Estimates for ideal, clean interfaces

formula, theory, work of separation per unit area [J/m^2]
SrGd2O4(001) on Lu2Sn2O7(110), estimated r2SCAN+rVV10, 1.6